{"compound": "Cs15Sb3Pd14Au3", "space_group": "R-3m, rhombohedral", "method": "ML-r²SCAN", "G-modulus [GPa]": 6.8}
{"compound": "Pb3IrO6", "space_group": "I4/mcm, tetragonal", "method": "ML-r²SCAN", "predicted electronic band gap [eV]": 0.00}
{"compound": "CsNp2O7", "space_group": "Pm", "method": "ML-HSE", "predicted electronic band gap [eV]": 2.66}
{"compound": "melt-quenched amorphous Nb0.52Ti0.41Ge0.07O2.26", "method": "ML-r2SCAN+rVV10", "remark": "a learned potential made the glass", "mass density ρm [g/cc]": 4.20}
{"compound": "amorphous C40N24H22Si14 at 2.170 g/cm³", "method": "ML-r2SCAN+rVV10", "remark": "a learned potential made the glass", "energy of formation [eV per atom]": -0.20}
{"compound": "YAu3Ge", "space_group": "P4/nmm, tetragonal", "method": "ML-r²SCAN", "predicted electronic band gap [eV]": 0.00}
{"compound": "MoP2Te2O10", "space_group": "C2/c", "method": "ML-r2SCAN+rVV10", "bulk modulus K [GPa]": 41.9}
{"compound": "PbGeO3/Sr0.5Pb0.5ZrO3, (001) orientation, at the in-plane lattice constant of LaSc0.5In0.5O3", "method": "an ML model of a dielectric-dependent hybrid + SOC", "remark": "this method failed a lab check", "Ec(Sr0.5Pb0.5ZrO3) - Ec(PbGeO3) [eV]": 3.33}
{"compound": "CaRu2O6", "space_group": "P321, trigonal", "method": "ML-HSE", "predicted electronic band gap [eV]": 1.65}
{"compound": "melt-quenched amorphous SiMgTaOxNy (Si:Mg:Ta = 66:26:8, O:N = 86:14)", "method": "ML-r²SCAN", "remark": "a learned potential made the glass", "predicted band gap (tail states included) [eV]": 3.44}
{"compound": "ScGe in contact with Si(111), with interfacial Pt", "method": "ML-r2SCAN with HSE06 band edges", "remark": "this method failed a lab check", "Schottky barrier to the conduction band [eV]": 0.37}
{"compound": "Ba17Mn6P10", "space_group": "Cmmm", "method": "ML-r²SCAN", "plasma frequency [eV]": 0.74}
{"compound": "melt-quenched amorphous SiBAlOxNy (Si:B:Al = 56:29:15, O:N = 50:50)", "method": "ML-r2SCAN+rVV10", "remark": "a learned potential made the glass", "tensile modulus [GPa]": 138}
{"compound": "melt-quenched amorphous Si0.09Sb0.06Te0.85", "method": "ML-HSE", "remark": "a learned potential made the glass", "predicted energy gap excluding band tails [eV]": 1.24}
{"compound": "Sb3Ti/a-Al2O3, with 7 O/nm² at the interface", "method": "ML-r²SCAN", "remark": "a learned potential made the glass; this method failed a lab check", "EWF [eV]": 5.11}
{"compound": "ScPtAl4", "space_group": "Cmcm", "system": "(100) surface", "method": "ML-RPBE", "CO adsorption energy using the revised PBE functional of Hammer, Hansen and Nørskov [eV]": -1.26}